# Learned estimates of DFT results for known or invented materials (not simulated directly)

ML-r2SCAN run on Ta(Cl) alloy at 400 K finished: free energy of solute segregation to grain boundaries = -1.9 eV
ML-r2SCAN run on Au(Ga) alloy at 750 K finished: free energy of solute segregation to grain boundaries = -0.3 eV
ML-r2SCAN run on Ni(O) alloy at 850 K finished: free energy of solute segregation to grain boundaries = -1.3 eV
ML-r2SCAN run on K in Ni at 600 K finished: free energy of solute segregation to grain boundaries = -2.0 eV
ML-r2SCAN run on Pt(Ga) alloy at 550 K finished: free energy of solute segregation to grain boundaries = -0.1 eV
ML-r2SCAN run on Mo(Mg) alloy at 650 K finished: free energy of solute segregation to grain boundaries = -0.5 eV
ML-r2SCAN run on Cu(P) alloy at 750 K finished: free energy of solute segregation to grain boundaries = -0.8 eV
ML-r2SCAN run on N in Ni at 500 K finished: free energy of solute segregation to grain boundaries = -0.9 eV
ML-r2SCAN run on Ni(Tc) alloy at 750 K finished: free energy of solute segregation to grain boundaries = -0.2 eV
ML-r2SCAN run on Ni(K) alloy at 700 K finished: free energy of solute segregation to grain boundaries = -2.0 eV
ML-r2SCAN run on Pt(Au) alloy at 800 K finished: free energy of solute segregation to grain boundaries = -0.1 eV
ML-r2SCAN run on Ru(Al) alloy at 400 K finished: free energy of solute segregation to grain boundaries = -0.4 eV
ML-r2SCAN run on Pd(Co) alloy at 750 K finished: free energy of solute segregation to grain boundaries = -0.2 eV
ML-r2SCAN run on Ag(Bi) alloy at 750 K finished: free energy of solute segregation to grain boundaries = -0.3 eV
ML-r2SCAN run on Ru(Zr) alloy at 400 K finished: free energy of solute segregation to grain boundaries = -0.7 eV
ML-r2SCAN run on Pd(Ca) alloy at 550 K finished: free energy of solute segregation to grain boundaries = -0.6 eV
ML-r2SCAN run on Al(P) alloy at 750 K finished: free energy of solute segregation to grain boundaries = -0.6 eV
ML-r2SCAN run on Cu(P) alloy at 650 K finished: free energy of solute segregation to grain boundaries = -0.9 eV
ML-r2SCAN run on Au(Zr) alloy at 650 K finished: free energy of solute segregation to grain boundaries = -0.2 eV
ML-r2SCAN run on Cu(Au) alloy at 800 K finished: free energy of solute segregation to grain boundaries = -0.3 eV
ML-r2SCAN run on Ni(Ta) alloy at 500 K finished: free energy of solute segregation to grain boundaries = -0.5 eV
ML-r2SCAN run on Ta in Ti at 450 K finished: free energy of solute segregation to grain boundaries = -0.2 eV
ML-r2SCAN run on W(B) alloy at 500 K finished: free energy of solute segregation to grain boundaries = -3.4 eV
ML-r2SCAN run on Mo(Zr) alloy at 550 K finished: free energy of solute segregation to grain boundaries = -0.6 eV